A fitted model's guesses for materials that may not exist (not first-principles results).

Formula; Symmetry; Case; Method; Ionization potential [eV]
Cs2Ba2(CO3)3; I213; (201) surface; ML-DFT (r2SCAN); 4.49
RbMgAs(001) surface; P4/nmm; -; ML-r²SCAN+rVV10; 1.72